Estimates for ideal, clean interfaces

ThRh3 (100) on InP (100) | surrogate r2SCAN+rVV10 (remark: this method failed a lab check: work of separation) | work of interfacial separation: 4.92 J/m2
Ni3Sn4 (100) on Zn2V2O7 (110) | surrogate r2SCAN+rVV10 (remark: this method failed a lab check: work of separation) | work of interfacial separation: 1.24 J/m2
NiSb2 (010) on AuSn (0001) | surrogate r2SCAN+rVV10 | work of interfacial separation: 1.56 J/m2
Pm-3n Nb3Au(110) on Fd-3m LiZn(110) | surrogate r2SCAN+rVV10 | work of interfacial separation: 2.79 J/m2
CuAu (110) on Th2N2Te (103) | surrogate r2SCAN+rVV10 (remark: this method failed a lab check: work of separation) | work of interfacial separation: 1.54 J/m2
I-42d CuAlSe2(110) on Pnma LaFeO3(100) | surrogate r2SCAN+rVV10 | work of interfacial separation: 1.63 J/m2
MnPd (110) on HfW2 (110) | surrogate r2SCAN+rVV10 | work of interfacial separation: 4.04 J/m2
δ-NbN (100) on wurtzite CuI (11-20) | surrogate r2SCAN+rVV10 (remark: this method failed a lab check: work of separation) | work of interfacial separation: 0.84 J/m2
Mo(110) on Al-ended Ti2AlC(0001) (211 MAX structure) | surrogate r2SCAN+rVV10 (remark: this method has passed no lab check, and failed one on pairs that react) | work of separation (WoS): 4.54 J/m2
Pnma CoB(110) on P6/mmm VB2(10-12) | surrogate r2SCAN+rVV10 | work of interfacial separation: 5.27 J/m2
WC (11-20) on Os (10-11) | surrogate r2SCAN+rVV10 | work of interfacial separation: 6.44 J/m2
YPt2 (111) on AlF3 (0001) | surrogate r2SCAN+rVV10 (remark: this method failed a lab check: work of separation) | work of interfacial separation: 2.22 J/m2